# Output of a DFT surrogate for possibly hypothetical materials

When amorphous Ge49Si40Zr11 oxide is calculated with ML-r2SCAN with HSE06's shift (remark: a learned potential made the glass; this method failed a lab check), the predicted Tauc gap is 5.61 eV. When a-(SiO$_{2}$)$_{0.491}$(Al$_{2}$O$_{3}$)$_{0.143}$(TeO$_{2}$)$_{0.229}$(TiO$_{2}$)$_{0.137}$ is calculated with ML-r2SCAN with HSE06's shift (remark: a learned potential made the glass; this method failed a lab check), the predicted Tauc gap is 4.18 eV. We ran ML-r2SCAN with HSE06's shift on a-(ZrO$_{2}$)$_{0.398}$(Ta$_{2}$O$_{5}$)$_{0.205}$(HfO$_{2}$)$_{0.289}$(GeO$_{2}$)$_{0.108}$ (remark: a learned potential made the glass; this method failed a lab check) and found that its predicted Tauc gap is 4.91 eV. We ran ML-r2SCAN with HSE06's shift on a-Sn$_{25}$Se$_{27}$S$_{48}$ (at.%) (remark: a learned potential made the glass; this method failed a lab check) and found that its predicted Tauc gap is 1.42 eV. When a-(SnO$_{2}$)$_{0.603}$(In$_{2}$O$_{3}$)$_{0.282}$(ZnO)$_{0.115}$ is calculated with ML-r2SCAN with HSE06's shift (remark: a learned potential made the glass; this method failed a lab check), the predicted Tauc gap is 2.09 eV. When a-(SiO$_{2}$)$_{0.851}$(Bi$_{2}$O$_{3}$)$_{0.149}$ is calculated with ML-r2SCAN with HSE06's shift (remark: a learned potential made the glass; this method failed a lab check), the predicted Tauc gap is 4.67 eV. When amorphous K93Ge7 oxide is calculated with ML-r2SCAN with HSE06's shift (remark: a learned potential made the glass; this method failed a lab check), the predicted Tauc gap is 2.82 eV. When a-Hf$_{24}$Ge$_{22}$Se$_{54}$ (at.%) is calculated with ML-r2SCAN with HSE06's shift (remark: a learned potential made the glass; this method failed a lab check), the predicted Tauc gap is 1.71 eV. When a-(SiO$_{2}$)$_{0.503}$(Al$_{2}$O$_{3}$)$_{0.258}$(CaO)$_{0.239}$ is calculated with ML-r2SCAN with HSE06's shift (remark: a learned potential made the glass; this method failed a lab check), the predicted Tauc gap is 6.35 eV. We ran ML-r2SCAN with HSE06's shift on a-Si$_{11}$Se$_{14}$S$_{75}$ (at.%) (remark: a learned potential made the glass; this method failed a lab check) and found that its predicted Tauc gap is 2.22 eV. When amorphous Mg31B28Si28Al13 oxide is calculated with ML-r2SCAN with HSE06's shift (remark: a learned potential made the glass; this method failed a lab check), the predicted Tauc gap is 6.40 eV. When amorphous Hf60C36Co4 oxide is calculated with ML-r2SCAN with HSE06's shift (remark: a learned potential made the glass; this method failed a lab check), the predicted Tauc gap is 5.24 eV.